Rough figures, taken from calculations and perturbed at random

silicon, S on Si's site next to interstitial O / approximate HSE06 / energy of the +1/0 transition above the valence band top: 0.37 eV
α-Al2O3, Mg_Al-Ti_Al complex / approximate HSE06 / +1/0 thermodynamic level (from VBM): 0.85 eV